Estimated by a model fitted to DFT

crystal	symmetry	case	method	result
diamond (C)	-	Be_i–Be_C center	ML-estimated HSE06 hybrid DFT	binding energy of the complex for (Be_C-Be_i)^+ from Be_C^0 + Be_i^+ (energy released on pairing) 3.06 eV
wurtzite ZnO	-	Mg_Zn–Cd_Zn center	ML-predicted HSE06 hybrid DFT	binding energy of the complex for E_F at the CBM (energy released on pairing) 0.02 eV
diamond cubic Si	Fd-3m	Cr_i–S_Si center	ML-predicted HSE06 hybrid DFT	binding energy of the complex for E_F at midgap (energy released on pairing) 0.9 eV
beta-Ga2O3	C2/m	O_i–S_O center	ML-estimated HSE06 hybrid DFT	binding energy of the complex for neutral defects (energy released on pairing) 0.58 eV
2H-MoS2	P63/mmc	Ba on Mo's site next to Zn on Mo's site	ML-HSE06 hybrid DFT	binding energy of the complex for neutral defects (energy released on pairing) 1.66 eV
o-HfO2	Pca21	Be_Hf–B_Hf center	ML-HSE06 hybrid DFT	binding energy of the complex for neutral defects (energy released on pairing) 1.52 eV
4H-SiC	-	Cr_i–B_C center	ML-estimated HSE06 hybrid DFT	binding energy of the complex for (B_C-Cr_i)^2+ from B_C^0 + Cr_i^2+ (energy released on pairing) 1.62 eV
zincblende GaSb	F-43m	H_i–Mn_Ga center	ML-HSE06 hybrid DFT	binding energy of the complex for (Mn_Ga-H_i)^0 from Mn_Ga^- + H_i^+ (energy released on pairing) 0.62 eV
sapphire (Al2O3)	-	W_Al–Ga_Al center	ML-estimated HSE06 hybrid DFT	binding energy of the complex for (Ga_Al-W_Al)^+ from Ga_Al^0 + W_Al^+ (energy released on pairing) -0.04 eV
zinc-blende ZnS	F-43m	Ga on Zn's site next to Si on Zn's site	ML-HSE06 hybrid DFT	binding energy of the complex for neutral defects (energy released on pairing) 0.35 eV
monoclinic ZrO2	-	Zn_Zr–Re_Zr center	ML-predicted HSE06 hybrid DFT	binding energy of the complex for (Re_Zr-Zn_Zr)^+ from Re_Zr^3+ + Zn_Zr^2- (energy released on pairing) 1.56 eV
zincblende GaAs	F-43m	Ti_Ga–Sc_Ga center	surrogate HSE06 hybrid DFT	binding energy of the complex for neutral defects (energy released on pairing) 0.04 eV
rutile SnO2	-	Cl_i–Ca_Sn center	ML-predicted HSE06 hybrid DFT	binding energy of the complex for (Ca_Sn-Cl_i)^+ from Ca_Sn^0 + Cl_i^+ (energy released on pairing) 1.47 eV
bixbyite In2O3	Ia-3	O_i–Be_In center	ML-predicted HSE06 hybrid DFT	binding energy of the complex for neutral defects (energy released on pairing) 1.43 eV
wurtzite GaN	-	Si_Ga–La_Ga center	ML-HSE06 hybrid DFT	binding energy of the complex for (La_Ga-Si_Ga)^+ from La_Ga^0 + Si_Ga^+ (energy released on pairing) 0.21 eV
sinoite (Si2N2O)	-	K_i–As_N center	estimated HSE06 hybrid DFT	binding energy of the complex for (As_N-K_i)^- from As_N^0 + K_i^- (energy released on pairing) 1.12 eV
rhombohedral perovskite LaAlO3	-	C_i–V_Al center	ML-estimated HSE06 hybrid DFT	binding energy of the complex for (V_Al-C_i)^- from V_Al^3- + C_i^2+ (energy released on pairing) 3.68 eV
wurtzite AlN	P63mc	Mn on Al's site next to P on Al's site	estimated HSE06 hybrid DFT	binding energy of the complex for (Mn_Al-P_Al)^- from Mn_Al^- + P_Al^0 (energy released on pairing) 0.5 eV
diamond-cubic Ge	Fd-3m	Co on Ge's site next to In on Ge's site	estimated HSE06 hybrid DFT	binding energy of the complex for (Co_Ge-In_Ge)^- from Co_Ge^0 + In_Ge^- (energy released on pairing) 0.2 eV
2H-WSe2	P63/mmc	La on W's site next to Re on W's site	ML-predicted HSE06 hybrid DFT	binding energy of the complex for (La_W-Re_W)^+ from La_W^0 + Re_W^+ (energy released on pairing) 0.29 eV
hexagonal La2O3	P-3m1	Re_La–C_La center	surrogate HSE06 hybrid DFT	binding energy of the complex for (C_La-Re_La)^5- from C_La^5- + Re_La^0 (energy released on pairing) 1.58 eV
tetragonal SrTiO3	I4/mcm	Si_Sr–Cd_Sr center	ML-predicted HSE06 hybrid DFT	binding energy of the complex for (Cd_Sr-Si_Sr)^0 from Cd_Sr^0 + Si_Sr^0 (energy released on pairing) 0.09 eV
indium gallium zinc oxide (InGaZnO4)	P2/m	Fe_i–Te_O center, compositionally ordered alloy	surrogate HSE06 hybrid DFT	binding energy of the complex for (Te_O-Fe_i)^0 from Te_O^0 + Fe_i^0 (energy released on pairing) 0.27 eV
h-BN	-	Co_i–Fe_B center	surrogate HSE06 hybrid DFT	binding energy of the complex for (Fe_B-Co_i)^+ from Fe_B^0 + Co_i^+ (energy released on pairing) 1.65 eV
ZrSiO4	I41/amd	Y_Si–Sc_Zr center	ML-estimated HSE06 hybrid DFT	binding energy of the complex for neutral defects (energy released on pairing) 0.91 eV
CuAu-I ordered InGaAs2	P-4m2	C on As's site next to Li on In's site, an ordered alloy	ML-HSE06 hybrid DFT	binding energy of the complex for neutral defects (energy released on pairing) 0.12 eV
wurtzite BeO	-	I_O–B_Be center	surrogate HSE06 hybrid DFT	binding energy of the complex for neutral defects (energy released on pairing) 4.66 eV
tungstenite (WS2)	P63/mmc	Si_S–Se_S center	surrogate HSE06 hybrid DFT	binding energy of the complex for (Se_S-Si_S)^- from Se_S^0 + Si_S^- (energy released on pairing) 0.02 eV
HfZrO4	Pc	Cd on Zr's site next to P on Zr's site, an ordered alloy	ML-HSE06 hybrid DFT	binding energy of the complex for E_F at midgap (energy released on pairing) 0.79 eV
α-quartz SiO2	-	Na_i–Nb_Si center	surrogate HSE06 hybrid DFT	binding energy of the complex for E_F at the VBM (energy released on pairing) -0.86 eV
hafnon (HfSiO4)	-	Ba_Si–B_Si center	estimated HSE06 hybrid DFT	binding energy of the complex for neutral defects (energy released on pairing) 1.87 eV
zincblende ZnSe	F-43m	Cu_i–S_Se center	ML-estimated HSE06 hybrid DFT	binding energy of the complex for (S_Se-Cu_i)^+ from S_Se^0 + Cu_i^+ (energy released on pairing) 0.17 eV